Machine-learning estimates, not calculations

Formula  Functional  Remark  Work of separation [J/m²]
tetragonal FeNi (100)/delafossite CuCrO2 (1-102) interface  ML-estimated r2SCAN+rVV10  this method failed a lab check: work of separation  1.58
tetragonal TiH2 (101)/tetragonal BaNb4O6 (001) interface  ML-estimated r2SCAN+rVV10  -  1.27
fcc Pd (111)/cubic Li2S (111) interface  ML-estimated r2SCAN+rVV10  this method failed a lab check: work of separation  1.07
Pm-3m HfIr3(111) on P63/mmc Mg(0001)  ML-estimated r2SCAN+rVV10  -  3.06
fcc Cu (100)/orthorhombic Ru5Si3 (010) interface  ML-estimated r2SCAN+rVV10  -  3.62
orthorhombic Cu2SnTe3 (121)/orthorhombic IrGe (011) interface  ML-estimated r2SCAN+rVV10  -  1.57
hexagonal Ru (0001)/cubic NaCl (110) interface  ML-estimated r2SCAN+rVV10  this method failed a lab check: work of separation  0.71
Y(0001) on NiSi(011) (MnP structure)  ML-estimated r2SCAN+rVV10  this method has passed no lab check, and failed one on pairs that react  3.46
AlB2-type YSi2 (11-20)/cubic K2O (111) interface  ML-estimated r2SCAN+rVV10  this method failed a lab check: work of separation  0.37
monoclinic Nb6C5 (11-1)/4H SiC (10-10) interface  ML-estimated r2SCAN+rVV10  this method failed a lab check: work of separation  3.57
cubic Co2MnSi (110)/orthorhombic AlTaO4 (010) interface  ML-estimated r2SCAN+rVV10  this method failed a lab check: work of separation  1.02
Cu (111) bonded to Ti-terminated CaTiO3 (010)  ML-estimated r2SCAN+rVV10  this method failed a lab check: a work of adhesion's change between two substrates  1.13
W (110) bonded to MgSiN2 (100)  ML-estimated r2SCAN+rVV10  this method failed its lab check  2.58
β-In2S3 (001)/rhombohedral LaAlO3 (01-12) interface  ML-estimated r2SCAN+rVV10  -  0.96
Ti (0001) bonded to Si-terminated Mo5Si3 (110)  ML-estimated r2SCAN+rVV10  this method has passed no lab check, and failed one on pairs that react  4.65
P-6m2 WN(0001) on Fm-3m MgO(100)  ML-estimated r2SCAN+rVV10  this method failed a lab check: work of separation  1.18
Pbcn FeAl3Si2(001) on Fm-3m HoS(100)  ML-estimated r2SCAN+rVV10  -  1.63
Os (0001) bonded to YB6 (111)  ML-estimated r2SCAN+rVV10  this method has passed no lab check, and failed one on pairs that react  3.5
trigonal TiSe2 (0001)/orthorhombic TlAgTe (100) interface  ML-estimated r2SCAN+rVV10  this method failed a lab check: work of separation  0.37
hexagonal NbAu2 (10-11)/hexagonal Tc (0001) interface  ML-estimated r2SCAN+rVV10  -  4.15
CsCl-type HoHg (110)/cubic RbCl (110) interface  ML-estimated r2SCAN+rVV10  this method failed a lab check: work of separation  0.62
P6/mmm YCu5(10-10) on Pm-3n Nb3Au(100)  ML-estimated r2SCAN+rVV10  -  3.48
C15 ScNi2 (111)/hexagonal BeO (11-20) interface  ML-estimated r2SCAN+rVV10  this method failed a lab check: work of separation  1.14
cubic AlAs (111)A/antifluorite Be2C (111) interface  ML-estimated r2SCAN+rVV10  -  0.72
Bi (0001) bonded to K-terminated KMgF3 (001)  ML-estimated r2SCAN+rVV10  this method failed a lab check: a work of adhesion's change between two substrates  0.18
Im-3m Cr(100) on P6/mmm YSi2(10-11)  ML-estimated r2SCAN+rVV10  -  2.57
cubic SrPd2 (100)/hexagonal NiSb (10-11) interface  ML-estimated r2SCAN+rVV10  -  2.31
R-3m TlBiS2(0001) on Fm-3m CoO(100)  ML-estimated r2SCAN+rVV10  -  0.41
cubic Ni3Ge (100)/tetragonal Ta2B (001) interface  ML-estimated r2SCAN+rVV10  -  6.08
tetragonal La2O2Te (101)/rhombohedral Sb2TeSe2 (0001) interface  ML-estimated r2SCAN+rVV10  -  0.41
cubic ScS (100)/orthorhombic W2C (111) interface  ML-estimated r2SCAN+rVV10  -  2.49
trigonal SrZn2P2 (0001)/tetragonal Sr4As2O (001) interface  ML-estimated r2SCAN+rVV10  -  1.13